# A fitted model's guesses for materials that may not exist

We ran ML-r²SCAN on the BiSiF7(012) surface (P21) and found that its specific surface energy is 0.37 J/m2. We ran ML-r²SCAN on Ca40Cu7Ni2SnPd14 (P1) and found that its E_f is -0.36 eV per atom. We ran ML-r2SCAN+rVV10 with HSE06 band edges on R-3m KDyS2(10-14) with a P-4m2 AlInP2(112) [zincblende (110)] overlayer (remark: 4f levels left out) and found that its valence-band offset (AlInP2 minus KDyS2) is 0.97 eV. We ran ML-r²SCAN on Hf2Ga3 on Si(110) and found that its interfacial energy γ is 0.72 J/m2. We ran ML-r2SCAN+rVV10 on Hf(0001) on B-ended NbB2(0001) (remark: this method failed a lab check) and found that its W_sep is 6.00 J/m2. When the ThCo2Rh3(130) surface (Cmmm) is calculated with ML-r²SCAN, the work function is 3.96 eV. When the KTaO3/Ba0.5Sr0.5Sn0.75Ge0.25O3 heterojunction, (001) orientation, at the in-plane lattice constant of La0.5Y0.5ScO3 is calculated with an ML model of a dielectric-dependent hybrid + spin-orbit coupling (remark: this method failed a lab check), the valence-band offset (KTaO3 minus Ba0.5Sr0.5Sn0.75Ge0.25O3) is 0.16 eV. When a N antisite on the Sn site in β-NaFeO2-type MgSnN2 is calculated with ML-HSE (remark: further charges may be stable), the (0/1-) CTL above the VBM is 2.39 eV. We ran ML-r2SCAN+rVV10 on copper-hydrogen glass (90 at.% Cu and 10 at.% H, 2.515 g/cc) (remark: a learned potential made the glass) and found that its Young's modulus is 135 GPa. When In3GaPa12N24 (Cm) is calculated with ML-r²SCAN, the estimated band gap is 1.77 eV. When the CaN7(10-2) surface (P21/c) (from the bulk band edges) is calculated with ML-r²SCAN, the ionization energy is 6.65 eV. When Sr2Mg3Zn3Hg4 (Fmm2) is calculated with ML-r²SCAN, the intrinsic resistivity at 300 K is 25.8 μΩ-cm.